Machine-learning estimates, not calculations

Compound  Space group  System  Functional  Remark  (3+/+) defect level above the top of the valence band [eV]
hexagonal La2O3  P-3m1, no. 164  S–Zr defect pair (S_O–Zr_La)  ML-estimated HSE06 hybrid DFT  shallow levels aren't counted  1.98